Estimates for ideal, clean interfaces

With ML-estimated r²SCAN+rVV10, we obtain for Hf$_{3}$AlN (001) on CoGa (110) a W$_{sep}$ of 3.28 J/m2.
Calculations on K (100) on Ca$_{2}$ZnN$_{2}$ (001) with ML-estimated r²SCAN+rVV10 (remark: this method failed a lab check: work of separation) yield a W$_{sep}$ of 0.39 J/m2.
Calculations on Y(0001) on SrMoO3(110) (cubic perovskite structure) with ML-estimated r²SCAN+rVV10 (remark: this method has passed no lab check, and failed one on pairs that react) yield a W$_{sep}$ of 3 J/m2.
With ML-estimated r²SCAN+rVV10, we obtain for Ru (10-10) on TaRu (111) a W$_{sep}$ of 5.27 J/m2.
Calculations on Au (100) on Ac$_{2}$O$_{3}$ (0001) with ML-estimated r²SCAN+rVV10 (remark: this method failed a lab check: work of separation) yield a W$_{sep}$ of 1.42 J/m2.
With ML-estimated r²SCAN+rVV10, we obtain for HfGeTe$_{4}$ (010) on TmNiSb (110) a W$_{sep}$ of 1.01 J/m2.
With ML-estimated r²SCAN+rVV10, we obtain for Fd-3m ZrW2(110) on Pm-3m ErMg(110) a W$_{sep}$ of 3.6 J/m2.
Calculations on AuSn (10-10) on HfB$_{2}$ (10-11) with ML-estimated r²SCAN+rVV10 yield a W$_{sep}$ of 1.92 J/m2.
With ML-estimated r²SCAN+rVV10, we obtain for I41/amd WB(001) on P63/m Nb3S4(10-10) a W$_{sep}$ of 2.12 J/m2.
Calculations on the anti-rutile-structured Ti$_{2}$N (101)/Sb (0001) interface with ML-estimated r²SCAN+rVV10 (remark: this method has passed no lab check, and failed one on pairs that react) yield a W$_{sep}$ of 1.97 J/m2.
Calculations on Nb$_{5}$B$_{6}$ (010) on TiAl$_{3}$ (101) with ML-estimated r²SCAN+rVV10 yield a W$_{sep}$ of 4.01 J/m2.
Calculations on Ru (10-10) on SnWO$_{4}$ (010) with ML-estimated r²SCAN+rVV10 (remark: this method failed a lab check: work of separation) yield a W$_{sep}$ of 1.33 J/m2.
Calculations on V$_{3}$Si (100) on Mo$_{3}$Si (100) with ML-estimated r²SCAN+rVV10 yield a W$_{sep}$ of 5.12 J/m2.
With ML-estimated r²SCAN+rVV10, we obtain for Ba$_{3}$P$_{2}$O$_{8}$ (0001) on Ba$_{2}$MgWO$_{6}$ (111) a W$_{sep}$ of 1.55 J/m2.
Calculations on Nb$_{5}$Ge$_{3}$ (101) on TiO$_{2}$ (101) [I4$_{1}$/amd] with ML-estimated r²SCAN+rVV10 (remark: this method failed a lab check: work of separation) yield a W$_{sep}$ of 2.17 J/m2.
Calculations on TaSb$_{2}$ (20-1) on Cu$_{3}$Sn (100) with ML-estimated r²SCAN+rVV10 yield a W$_{sep}$ of 1.45 J/m2.
Calculations on InBi (102) on AlN (11-20) with ML-estimated r²SCAN+rVV10 (remark: this method failed a lab check: work of separation) yield a W$_{sep}$ of 0.74 J/m2.
Calculations on Ru (0001) on GdVO$_{4}$ (100) with ML-estimated r²SCAN+rVV10 (remark: this method failed a lab check: work of separation) yield a W$_{sep}$ of 1.2 J/m2.
Calculations on CuBS$_{2}$ (101) on SiO$_{2}$ (001) [P4$_{1}$2$_{1}$2] with ML-estimated r²SCAN+rVV10 yield a W$_{sep}$ of 1.49 J/m2.
With ML-estimated r²SCAN+rVV10, we obtain for CuAu$_{3}$ (100) on ScVO$_{4}$ (101) (remark: this method failed a lab check: work of separation) a W$_{sep}$ of 0.94 J/m2.
With ML-estimated r²SCAN+rVV10, we obtain for Nb (110)/Cs2PtCl6 (110) (remark: this method failed a lab check: work of separation) a W$_{sep}$ of 2.09 J/m2.
Calculations on the TiSi$_{2}$ (010) (C49 type)/CuZn (110) interface with ML-estimated r²SCAN+rVV10 (remark: this method has passed no lab check, and failed one on pairs that react) yield a W$_{sep}$ of 3.25 J/m2.
With ML-estimated r²SCAN+rVV10, we obtain for I4/mmm In(001) on F-43m CuCl(100) (remark: this method failed a lab check: work of separation) a W$_{sep}$ of 0.81 J/m2.
With ML-estimated r²SCAN+rVV10, we obtain for Re (0001) on TiGe$_{2}$ (111) a W$_{sep}$ of 3.68 J/m2.